Machine-learning estimates for real and hypothetical materials (not first-principles results):

ScSb3Te6 (R-3m), O on Te's site, in the growth that favours it most by ML-r2SCAN+rVV10 with HSE06 band edges (remark: further charges may be stable) -> formation energy with Fermi level in mid gap 1.99 eV
rhombohedral O$_{56}$Pt$_{15}$Sc$_{16}$V (R-3m, no. 166), Br replacing O, at the chemical potential limit most favorable to the defect by ML-r2SCAN with HSE06 band edges (remark: further charges may be stable) -> formation energy with Fermi level in mid gap 3.34 eV
tetragonal ordered Ga$_{0.75}$Al$_{0.25}$P (I-42m, no. 121), Sr replacing Al by an ML model of the study of a defect (r2SCAN, against HSE06's band edges, with one trapped carrier's self-interaction removed) (remark: further charges may be stable) -> defect's formation energy in mid-gap, under the growth that favours it 3.04 eV
orthorhombic iron ditelluride (Pnnm, no. 58), interstitial Cd, at the chemical potential limit most favorable to the defect by ML-r2SCAN with HSE06 band edges (remark: further charges may be stable) -> formation energy with Fermi level in mid gap 3.51 eV
orthorhombic O$_8$Sn$_3$Ti (Immm, no. 71), F replacing O, at the chemical potential limit most favorable to the defect by ML-r2SCAN with HSE06 band edges (remark: further charges may be stable) -> formation energy with Fermi level in mid gap -0.75 eV
monoclinic AlCaFO$_4$Si (C2/c, no. 15), Cd replacing Al, at the chemical potential limit most favorable to the defect by ML-r2SCAN with HSE06 band edges (remark: further charges may be stable) -> formation energy with Fermi level in mid gap 1.08 eV
β-indium(III) sulfide, N replacing S, at the chemical potential limit most favorable to the defect by ML-r2SCAN with HSE06 band edges (remark: further charges may be stable) -> formation energy with Fermi level in mid gap 2.74 eV
trigonal mercuric sulfide (P3$_2$21, no. 154), interstitial Al by an ML model of the study of a defect (r2SCAN+rVV10, against HSE06's band edges) (remark: further charges may be stable) -> defect's formation energy in mid-gap, under the growth that favours it 1.94 eV